Machine-learning estimates, not calculations

formula & space group & system & functional & remark & result \\
\hline
cuprite Cu2O & - & Zr interstitial in charge state +1 & ML-predicted HSE06 & - & hopping barrier for long-range diffusion 1.02 eV \\
m-ZrO2 & - & single Cl atom replacing O as a nearest neighbour of a single S atom replacing O & ML-predicted HSE06 & shallow levels aren't counted & +7/+5 thermodynamic level (from VBM) 0.83 eV \\
beta-Ga2O3 & - & nearest-neighbour pair of the Br-on-O substitution and substitutional Sn on the Ga site & ML-estimated HSE06 & - & Fermi-level-dependent binding energy at the conduction band's bottom -0.83 eV \\
bixbyite In2O3 & Ia-3 & nearest-neighbour pair of a single Ti atom replacing In and interstitial C & ML-HSE06 & - & binding energy associated with Ti_In(+1) + C_i(0) → Ti_In–C_i(+1) 0.64 eV \\
silicon & - & Sn substituting for Si next to F at a site normally held by Si & ML-predicted HSE06 & shallow levels aren't counted & +3/+2 level below the conduction band minimum 1.07 eV \\
zinc-blende ZnTe & - & nearest-neighbor pair of interstitial Co and W substituting for Zn & surrogate HSE06 & - & binding energy when E_F lies at mid-gap 0.32 eV \\
2H-WS2 & P63/mmc & As on W's site next to Cu on W's site & estimated HSE06 & - & binding energy (positive if they attract) (As_W(0) + Cu_W(0) → As_W–Cu_W(0)) 0.29 eV \\
rutile GeO2 & - & Sr at a Ge site paired with an O vacancy & ML-estimated HSE06 & - & neutral binding energy 5.73 eV \\